Estimates, from a fitted model

Each compound, then its ML-estimated Debye temperature [K]
As2CaCu2, 280
Ag8Se6Si, 150
Ag2Ru2O7, 230
B6Pt8Ti3, 320
Ca2CoIn, 240
MnSn, 300
Al2Mn3Si3, 580
Co2P2Y (I4/mmm, no. 139), 480
CeIrMg5, 280
Al3Sc0.16Y0.84, 460
Ba3La2O12Sm4 (Pnma, no. 62), 350
CdGdLu4, 180
BaCo4As3, 300
ErPRh, 270
Fe5In2Te4 (Pbam, no. 55), 200
As2KSn2, 200
MoY, 240
NbBaSb, 190
Ca3Nb2O9Zn, 480
Co0.97Ni0.03, 460
Au2Ca2Ge, 220
AgTe6, 150
CuHgInS3, 210
LiLuP2, 340
BeRhY, 280
Ge4LuRu, 320
CaGa2Ge2, 320
C8CrCs4F4I2, 150
B6Eu4Re7, 280
SmCoSi4, 520
Ba3Fe2O11Pt6, 260
BaSi12Pt4, 340